Output of a DFT surrogate:

ML-r2SCAN+rVV10 run on TaC(100) contact to single-layer Sb2Te3 finished: work per unit area to rigidly separate the interface = 0.75 J m-2